formula, symmetry, system, functional, remark, estimated energy gap at the surface [eV]
Tl₂NaInF₆, "Fm3̄m, no. 225", (111)-oriented surface, ML-r2SCAN, -, 4.5
Hf2Pb5CO12, P21, (11-2) surface, ML-r2SCAN+rVV10, -, 2.4
La3Mn2O6, I4/mmm, (103) surface, ML-r2SCAN+U, -, 0.8
Ca₂NH, "R3̄m, no. 166", (112̄6)-oriented surface, ML-r2SCAN, -, 1.8
EuMgSbF, P4/nmm, (112) surface, ML-r2SCAN, -, 0.4
Sr4Mo4H6PdO20, P21/c, (010) surface, ML-r2SCAN+rVV10, -, 2.0
Sr₅GeSb₂, "Pnma, no. 62", (210)-oriented surface, ML-r2SCAN+rVV10, -, 0.3
Sr3S2Se, P-3m1, (11-20) surface, ML-r2SCAN+rVV10, -, 2.5
Zn₂Fe₂NiS₄O₉, "Cc, no. 9", (010)-oriented surface, ML-r2SCAN, -, 1.2
Ra₂ZnTeO₆, "R3̄m, no. 166", (011̄2)-oriented surface, ML-r2SCAN, -, 2.2
Hg3TeO6, Ia-3d, (211) surface, ML-r2SCAN+rVV10, -, 0.5
PdP₂O₆, "Pmna, no. 53", (210)-oriented surface, ML-r2SCAN, -, 1.0
SCN₂, "R3̄m, no. 166", (011̄8)-oriented surface, ML-r2SCAN, -, 2.8
BeCd₃Te₄, "Pmn2₁, no. 31", (010)-oriented surface, ML-r2SCAN+rVV10, -, 1.7
Ca₂FeO₃Cl, "P4/nmm, no. 129", (103)-oriented surface, ML-r2SCAN+U, -, 2.3
SrB₂O₄, "Pbcn, no. 60", (001)-oriented surface, ML-r2SCAN, -, 5.3
In₃MoN₅, "I4/mcm, no. 140", (112)-oriented surface, ML-r2SCAN, -, 0.7
Fe3O3(NbO4), R-3, (11-20) surface, ML-r2SCAN+U, -, 2.1
RbDyCdTe₃, "Cmcm, no. 63", (041)-oriented surface, ML-r2SCAN+rVV10, 4f levels left out, 1.7
C10H16, P-421c, (001) surface, ML-r2SCAN, -, 4.6
Ba₃Zn₃(WO₆)(PO₄)₂, "P1̄, no. 2", (112)-oriented surface, ML-r2SCAN, -, 3.6
CdIn2Zr2S6, C2/m, (001) surface, ML-r2SCAN, -, 0.6
Cd₁₅Be₄InS₂₀, "P1, no. 1", (011)-oriented surface, ML-r2SCAN, -, 0.5
MgZnHfO₄, "Imma, no. 74", (101)-oriented surface, ML-r2SCAN, -, 3.1